# Values estimated by a neural network

We ran an ML model of a dielectric-dependent hybrid+SOC on K0.5Ag0.5SbO3/KTa0.25Sb0.75O3 on PrScO3(001) (remark: this method failed a lab check) and found that its valence-band edge of the first layer above that of the second layer is 0.8 eV.
We ran an ML model of a dielectric-dependent hybrid+SOC on the BaTi$_{0.75}$Sn$_{0.25}$O$_{3}$–KNb$_{0.75}$Ta$_{0.25}$O$_{3}$ heterointerface, (001) orientation, at the in-plane lattice constant of Sr$_{0.5}$Pb$_{0.5}$TiO$_{3}$ (remark: this method failed a lab check) and found that its valence-band edge of the first layer above that of the second layer is 0.0 eV.
We ran an ML model of a dielectric-dependent hybrid+SOC on the Pb$_{0.5}$Ba$_{0.5}$SnO$_{3}$–SrHf$_{0.25}$Zr$_{0.75}$O$_{3}$ heterointerface, (001) orientation, at the in-plane lattice constant of LaScO$_{3}$ (remark: this method failed a lab check) and found that its valence-band edge of the first layer above that of the second layer is 0.5 eV.
We ran an ML model of a dielectric-dependent hybrid+SOC on the SrTi$_{0.5}$Sn$_{0.5}$O$_{3}$–NaTaO$_{3}$ heterointerface, (001) orientation, at the in-plane lattice constant of SrTiO$_{3}$ (remark: this method failed a lab check) and found that its valence-band edge of the first layer above that of the second layer is 0.0 eV.
When the β-Ga$_{2}$O$_{3}$–β-Ga$_{1.75}$Al$_{0.25}$O$_{3}$ heterointerface, (−201) orientation, at the in-plane lattice constant of β-Al$_{1.25}$In$_{0.5}$Ga$_{0.25}$O$_{3}$ is calculated with an ML model of a dielectric-dependent hybrid+SOC (remark: this method failed a lab check), the valence-band edge of the first layer above that of the second layer is 0.0 eV.
When the β-In$_{0.25}$Al$_{0.75}$GaO$_{3}$–β-Ga$_{0.5}$Al$_{1.5}$O$_{3}$ heterointerface, (010) orientation, at the in-plane lattice constant of β-Al$_{0.25}$Ga$_{1.75}$O$_{3}$ is calculated with an ML model of a dielectric-dependent hybrid+SOC (remark: this method failed a lab check), the valence-band edge of the first layer above that of the second layer is 0.2 eV.
We ran an ML model of a dielectric-dependent hybrid+SOC on the PbZrO$_{3}$–KNb$_{0.25}$Ta$_{0.75}$O$_{3}$ heterointerface, (001) orientation, at the in-plane lattice constant of NdScO$_{3}$ (remark: this method failed a lab check) and found that its valence-band edge of the first layer above that of the second layer is 0.9 eV.
When PbTiO3/KNbO3 on Sr0.5Pb0.5Hf0.5Sn0.5O3(001) is calculated with an ML model of a dielectric-dependent hybrid+SOC (remark: this method failed a lab check), the valence-band edge of the first layer above that of the second layer is 0.8 eV.
When the β-Ga$_{1.25}$Al$_{0.75}$O$_{3}$–β-Al$_{0.25}$In$_{0.25}$Ga$_{1.5}$O$_{3}$ heterointerface, (001) orientation, at the in-plane lattice constant of β-Al$_{0.25}$Ga$_{1.75}$O$_{3}$ is calculated with an ML model of a dielectric-dependent hybrid+SOC (remark: this method failed a lab check), the valence-band edge of the first layer above that of the second layer is -0.1 eV.
We ran an ML model of a dielectric-dependent hybrid+SOC on the SrTiO$_{3}$–KNb$_{0.75}$Ta$_{0.25}$O$_{3}$ heterointerface, (001) orientation, at the in-plane lattice constant of SrTiO$_{3}$ (remark: this method failed a lab check) and found that its valence-band edge of the first layer above that of the second layer is 0.3 eV.
When the β-AlGa$_{0.75}$In$_{0.25}$O$_{3}$–β-Ga$_{1.75}$In$_{0.25}$O$_{3}$ heterointerface, (−201) orientation, at the in-plane lattice constant of β-Al$_{1.25}$Ga$_{0.75}$O$_{3}$ is calculated with an ML model of a dielectric-dependent hybrid+SOC (remark: this method failed a lab check), the valence-band edge of the first layer above that of the second layer is -0.2 eV.
When the β-AlGaO$_{3}$–β-Ga$_{0.5}$Al$_{1.5}$O$_{3}$ heterointerface, (−201) orientation, at the in-plane lattice constant of β-Ga$_{2}$O$_{3}$ is calculated with an ML model of a dielectric-dependent hybrid+SOC (remark: this method failed a lab check), the valence-band edge of the first layer above that of the second layer is 0.2 eV.
We ran an ML model of a dielectric-dependent hybrid+SOC on the β-In$_{0.5}$Al$_{0.5}$GaO$_{3}$–β-AlGa$_{0.5}$In$_{0.5}$O$_{3}$ heterointerface, (001) orientation, at the in-plane lattice constant of β-Al$_{1.5}$In$_{0.25}$Ga$_{0.25}$O$_{3}$ (remark: this method failed a lab check) and found that its valence-band edge of the first layer above that of the second layer is 0.2 eV.
We ran an ML model of a dielectric-dependent hybrid+SOC on the β-In$_{0.5}$Al$_{1.5}$O$_{3}$–β-Ga$_{1.75}$In$_{0.25}$O$_{3}$ heterointerface, (010) orientation, at the in-plane lattice constant of β-Ga$_{2}$O$_{3}$ (remark: this method failed a lab check) and found that its valence-band edge of the first layer above that of the second layer is -0.2 eV.
When the SrSn$_{0.25}$Zr$_{0.75}$O$_{3}$–Ba$_{0.5}$Pb$_{0.5}$Zr$_{0.5}$Sn$_{0.5}$O$_{3}$ heterointerface, (001) orientation, at the in-plane lattice constant of Sr$_{0.5}$Ca$_{0.5}$ZrO$_{3}$ is calculated with an ML model of a dielectric-dependent hybrid+SOC (remark: this method failed a lab check), the valence-band edge of the first layer above that of the second layer is -0.8 eV.
When NaTaO3/LaAl0.5Sc0.5O3 on SrTiO3(001) is calculated with an ML model of a dielectric-dependent hybrid+SOC (remark: this method failed a lab check), the valence-band edge of the first layer above that of the second layer is -0.2 eV.
We ran an ML model of a dielectric-dependent hybrid+SOC on the β-Ga$_{2}$O$_{3}$–β-Al$_{1.25}$In$_{0.5}$Ga$_{0.25}$O$_{3}$ heterointerface, (010) orientation, at the in-plane lattice constant of β-In$_{0.5}$Ga$_{1.5}$O$_{3}$ (remark: this method failed a lab check) and found that its valence-band edge of the first layer above that of the second layer is 0.2 eV.
When the SrSnO$_{3}$–SrHfO$_{3}$ heterointerface, (001) orientation, at the in-plane lattice constant of BaHf$_{0.25}$Ti$_{0.75}$O$_{3}$ is calculated with an ML model of a dielectric-dependent hybrid+SOC (remark: this method failed a lab check), the valence-band edge of the first layer above that of the second layer is -0.2 eV.
We ran an ML model of a dielectric-dependent hybrid+SOC on the BiAlO$_{3}$–NaTaO$_{3}$ heterointerface, (001) orientation, at the in-plane lattice constant of SrTiO$_{3}$ (remark: this method failed a lab check) and found that its valence-band edge of the first layer above that of the second layer is 0.9 eV.
We ran an ML model of a dielectric-dependent hybrid+SOC on the β-Ga$_{1.75}$In$_{0.25}$O$_{3}$–β-Ga$_{1.25}$Al$_{0.75}$O$_{3}$ heterointerface, (−201) orientation, at the in-plane lattice constant of β-Al$_{0.5}$In$_{0.25}$Ga$_{1.25}$O$_{3}$ (remark: this method failed a lab check) and found that its valence-band edge of the first layer above that of the second layer is 0.2 eV.
We ran an ML model of a dielectric-dependent hybrid+SOC on the La$_{0.5}$Bi$_{0.5}$Al$_{0.25}$Sc$_{0.75}$O$_{3}$–CaSnO$_{3}$ heterointerface, (001) orientation, at the in-plane lattice constant of BaSnO$_{3}$ (remark: this method failed a lab check) and found that its valence-band edge of the first layer above that of the second layer is 1.3 eV.
We ran an ML model of a dielectric-dependent hybrid+SOC on the AgSbO$_{3}$–BaSnO$_{3}$ heterointerface, (001) orientation, at the in-plane lattice constant of GdScO$_{3}$ (remark: this method failed a lab check) and found that its valence-band edge of the first layer above that of the second layer is 1.2 eV.
We ran an ML model of a dielectric-dependent hybrid+SOC on the Y$_{0.5}$La$_{0.5}$InO$_{3}$–PbSnO$_{3}$ heterointerface, (001) orientation, at the in-plane lattice constant of BaSn$_{0.5}$Ge$_{0.5}$O$_{3}$ (remark: this method failed a lab check) and found that its valence-band edge of the first layer above that of the second layer is -0.4 eV.
We ran an ML model of a dielectric-dependent hybrid+SOC on Sr0.5Pb0.5HfO3/Ba0.5Sr0.5TiO3 on Ca0.5Pb0.5HfO3(001) (remark: this method failed a lab check) and found that its valence-band edge of the first layer above that of the second layer is 0.4 eV.